Surrogate-model predictions for real and hypothetical materials

Calculations on HgSi<sub>29</sub>N<sub>40</sub> (Pm, No. 6) with ML-r²SCAN yield a hole effective mass of 2.9 m_e.